At the ML-DFT-r2SCAN level, Ce₄YPt₅ [P4/mmm, No. 123] shows a single-crystal elastic constant C33 of 147 GPa.
At the ML-DFT-r2SCAN level, Rh3Cu5 [Cmmm] shows a single-crystal elastic constant C33 of 248 GPa.
According to ML-DFT-r2SCAN, Ti2CoPt [Cm] has a single-crystal elastic constant C33 of 264 GPa.
At the ML-DFT-r2SCAN level, La₂GaAl₃ [R3̄m, No. 166] shows a single-crystal elastic constant C33 of 131 GPa.
According to ML-DFT-r2SCAN, Li₂ZnF₄ [C2/m, No. 12] has a single-crystal elastic constant C33 of 102 GPa.
According to ML-DFT-r2SCAN, Ta3TiNbSi3 [Amm2] has a single-crystal elastic constant C33 of 381 GPa.
At the ML-DFT-r2SCAN level, Ba₂Zn₃Ga₄Sn [P4̄m2, No. 115] shows a single-crystal elastic constant C33 of 87 GPa.
According to ML-DFT-r2SCAN, Ag₅PS₅ [C2/m, No. 12] has a single-crystal elastic constant C33 of 89 GPa.
At the ML-DFT-r2SCAN level, Ga₂Ge [Pmna, No. 53] shows a single-crystal elastic constant C33 of 106 GPa.
At the ML-DFT-r2SCAN level, RhCuP [Pmn2₁, No. 31] shows a single-crystal elastic constant C33 of 259 GPa.
At the ML-DFT-r2SCAN level, Sr₅AlTe₂O₁₁ [Pnma, No. 62] shows a single-crystal elastic constant C33 of 162 GPa.
At the ML-DFT-r2SCAN level, Y6IrAg5 [Cmmm] shows a single-crystal elastic constant C33 of 115 GPa.
According to ML-DFT-r2SCAN, Pd₃Ge₄ [C2/m, No. 12] has a single-crystal elastic constant C33 of 175 GPa.
At the ML-DFT-r2SCAN level, HfTi2NiRh2Mg3 [Amm2] shows a single-crystal elastic constant C33 of 173 GPa.
According to ML-DFT-r2SCAN, Cu₂Ni₄BrCl₃O₄ [I4/mmm, No. 139] has a single-crystal elastic constant C33 of 85 GPa.
According to ML-DFT-r2SCAN, MgHfPd₂Bi₂ [I4̄2d, No. 122] has a single-crystal elastic constant C33 of 143 GPa.
According to ML-r²SCAN+rVV10, Ba₃EuYS₆ [R3̄c, No. 167] has a single-crystal elastic constant C33 of 108 GPa.
At the ML-r²SCAN+U level, Sr₃Mo₂S₇ [Immm, No. 71] shows a single-crystal elastic constant C33 of 120 GPa.
According to ML-DFT-r2SCAN, Ba₂Ir₂W₂N [C2/m, No. 12] has a single-crystal elastic constant C33 of 135 GPa.
According to ML-DFT-r2SCAN, La₄SrFe₅ [P4/mmm, No. 123] has a single-crystal elastic constant C33 of 63 GPa.
According to ML-DFT-r2SCAN, TaHf2Al2 [P4/mbm] has a single-crystal elastic constant C33 of 195 GPa.
According to ML-DFT-r2SCAN, Pt₂TiAl₂ [P4/mbm, No. 127] has a single-crystal elastic constant C33 of 264 GPa.
According to ML-DFT-r2SCAN, NbAl [Cmmm, No. 65] has a single-crystal elastic constant C33 of 246 GPa.
At the ML-r²SCAN+rVV10 level, Y₁₀Sc₅As₃P₁₂ [Immm, No. 71] shows a single-crystal elastic constant C33 of 177 GPa.
At the ML-r²SCAN+rVV10 level, Sc₃TiMnP₅ [R3m, No. 160] shows a single-crystal elastic constant C33 of 178 GPa.
According to ML-DFT-r2SCAN, Mo₁₄Cd₃C₁₃ [P3̄m1, No. 164] has a single-crystal elastic constant C33 of 358 GPa.
At the ML-DFT-r2SCAN level, Sb2Pt [C2/m] shows a single-crystal elastic constant C33 of 190 GPa.
At the ML-DFT-r2SCAN level, Zr₃TiZn₂ [P4/mmm, No. 123] shows a single-crystal elastic constant C33 of 124 GPa.
According to ML-DFT-r2SCAN, Sc₁₇B₃₆Te [R3̄m, No. 166] has a single-crystal elastic constant C33 of 389 GPa.
According to ML-DFT-r2SCAN, CuMoPtAu [I4/m, No. 87] has a single-crystal elastic constant C33 of 277 GPa.
According to ML-DFT-r2SCAN, Ba₂AuAl₂ [P4/mbm, No. 127] has a single-crystal elastic constant C33 of 58 GPa.
At the ML-DFT-r2SCAN level, LiAlW₂O₈ [C2/c, No. 15] shows a single-crystal elastic constant C33 of 211 GPa.